Estimated by a model fitted to DFT

cubic CoSi(100) grown on tetragonal KAlF₄(001) by estimated r2SCAN+rVV10 (remark: this method failed a lab check: work of separation) -> separation work 0.19 J m⁻²
P-6m2 TaN(10-10) on P42/nmc ZrO2(100) by estimated r2SCAN+rVV10 (remark: this method failed a lab check: work of separation) -> separation work 1.28 J m⁻²
tetragonal NbP(103) grown on orthorhombic Ca₂Si(001) by estimated r2SCAN+rVV10 (remark: this method failed a lab check: work of separation) -> separation work 1.97 J m⁻²
P6/mmm SrPd5(11-21) on Fd-3m HfMo2(111) by estimated r2SCAN+rVV10 -> separation work 4.53 J m⁻²
cubic TaN(100) grown on tetragonal Co₂B(101) by estimated r2SCAN+rVV10 -> separation work 3.36 J m⁻²
orthorhombic BaAg₂(121) grown on orthorhombic NiB(010) by estimated r2SCAN+rVV10 -> separation work 1.96 J m⁻²
cubic LuRh₂(110) grown on monoclinic HfZrO₄(001) [ferroelectric hafnia (100)] by estimated r2SCAN+rVV10 (remark: this method failed a lab check: work of separation) -> separation work 2.42 J m⁻²
orthorhombic NiSb₂(101) grown on tetragonal AgInSe₂(101) by estimated r2SCAN+rVV10 (remark: this method failed a lab check: work of separation) -> separation work 0.67 J m⁻²